ML-r²SCAN predicts that Ba4Tl3Si5 (P-6m2) has an interconnect figure of merit ρλ of 35.2 ×10⁻¹⁶ Ω m².
ML-r²SCAN predicts that Ti3Tl2Ga3Co2Re2 (Cm) has an interconnect figure of merit ρλ of 33.0 ×10⁻¹⁶ Ω m².
ML-r²SCAN gives MnTi2MgC (P4/mmm) an interconnect figure of merit ρλ of 21.6 ×10⁻¹⁶ Ω m².
ML-r²SCAN predicts that Hf2Ni4Ag3 (Cmce) has an interconnect figure of merit ρλ of 20.2 ×10⁻¹⁶ Ω m².
ML-r²SCAN gives Ir4Rh5Cu (Pmmm) an interconnect figure of merit ρλ of 6.30 ×10⁻¹⁶ Ω m².
ML-r²SCAN gives Er2GaAuC4 (Cmmm) an interconnect figure of merit ρλ of 23.2 ×10⁻¹⁶ Ω m².
ML-r²SCAN predicts that NdPdSc (P-62m) has an interconnect figure of merit ρλ of 18.2 ×10⁻¹⁶ Ω m².
ML-r²SCAN predicts that Sc4CuSi9Ni2 (P31c) has an interconnect figure of merit ρλ of 21.0 ×10⁻¹⁶ Ω m².